# Machine-learning estimates for possibly hypothetical materials (not calculations)

With ML-r2SCAN+rVV10, we obtain for Sb/Si site exchange in S5 Sb2 Si1 (#4) (charge: 0) an energy to exchange two nearby atoms of 1.73 eV.